Calculated results with some random noise added

wurtzite AlN, Ga_Al-Sc_Al complex / approximate HSE06 / binding energy (attraction positive) for Ga_Al(0) + Sc_Al(0) → Ga_Al–Sc_Al(0) -0.12 eV
HfZrO4 (space group Pc), Mg on the Hf sublattice in the first coordination shell of W on the Hf sublattice, an ordered alloy / approximate HSE06 (remark: the host may rearrange around Mg_Hf–W_Hf(+3); the host may rearrange around Mg_Hf–W_Hf(+2)) / position of the +3/+2 level above the VBM 1.04 eV
TiO2 (space group P42/mnm), In interstitial, q = +3, rutile / approximate HSE06 (remark: In r2SCAN a form with the displaced host atom further from the guest, or the host further rearranged, lies up to 0.5 eV below the lowest compact form) / migration barrier (in all three dimensions) 0.99 eV
2H-WS2 (space group P63/mmc), N-on-S substitution in the first coordination shell of the Nb_W substitutional defect / approximate HSE06 / charge-conserving binding energy for N_S(0) + Nb_W(-1) + h⁺ → N_S–Nb_W(0) -0.02 eV
GeO2 (space group P42/mnm), Sn(i) with charge +2, rutile / approximate HSE06 (remark: r2SCAN's barrier changed by -0.31 eV from the smaller supercell to the larger, so it may not be converged in the cell's size; In r2SCAN, at the highest saddle, a mostly filled level lies 0.25 eV above the host's conduction edge, so with that method's gap the defect may not hold this charge there) / migration enthalpy (within the (0 0 1) plane) 3.19 eV
HfO2 (space group Pca21), nearest-neighbour pair of the Sc-on-Hf substitution and the Ta_Hf substitutional defect / approximate HSE06 / ε(0/-1) above the valence band maximum 4.99 eV